Caption: RuGe₂ unit cell. ML-estimated high-frequency dielectric constant: 29.
Caption: Cs₅Cu₃As₂F₁₇ unit cell. ML-estimated high-frequency dielectric constant: 2.2.
Caption: YB₃O₆ [No. 5] unit cell. ML-estimated high-frequency dielectric constant: 3.0.